ML estimates

We ran ML-r²SCAN+rVV10 with HSE06 band edges on the cubic C(111)/NaLuS$_{2}$(10$\bar{1}$4) heterointerface, coincidence cell 2 and found that its valence band lineup (C measured from NaLuS$_{2}$) is 0.52 eV.